# Estimates from a network trained on simulations for materials that may not exist (not calculations)

- Cd6Zn6Te9SeS2 [P1, #1]: ML-r²SCAN Debye temperature (ΘD) 201 K
- thallous chlorate [R3m, #160]: ML-r²SCAN frequency of the uppermost LO branch as q → 0 978 cm-1
- intermetallic Ca4Ag3 [P4_2/nmc, #137]: ML-r²SCAN absorption cross section per unit volume of a small sphere in water from 700 to 1350 nm 4.51 μm²/μm³
- SnCaSb2S6 [C2/c, #15]: ML-r²SCAN magnetization M 0.000 μ_B/atom
- Y5Ge4O15 [P41212]: ML-GW (G₀W₀@r2SCAN) predicted smallest valence-to-conduction band separation at the same k-point 2.88 eV
- lanthanum yttrium vanadium oxide (LaY3V4O16) [I4/mmm, #139]: ML-r²SCAN infrared intensity sum 22473 km/mol
- La2CdSiPoO8 [P-1]: ML-r²SCAN r2SCAN band gap without spin-orbit coupling 3.43 eV
- InAgFCl3 [P1, #1]: ML-r2SCAN with spin–orbit coupling k-linear spin-splitting coefficient of the valence band 0.0924 eV Å